Q: What does ML-HSE give for As_Se in Ba2B4Se13 in P21/c (remark: further charges may be stable)?
A: The charge-state transition level (1+/0) referenced to the VBM is 0.40 eV.

Task: estimate the ML-HSE result for Te_Bi in BaBi2O4 in C2/m (remark: further charges may be stable).
Answer: charge-state transition level (1+/0) referenced to the VBM 3.18 eV